Estimated by a model fitted to DFT

* TbAs(100)/K₂Te(111) interface: ML-r2SCAN+rVV10 (remark: this method failed a lab check: work of separation) work of separation 0.38 J/m²
* BaAg₂(011)/SmRh(100) interface: ML-r2SCAN+rVV10 work of separation 2.06 J/m²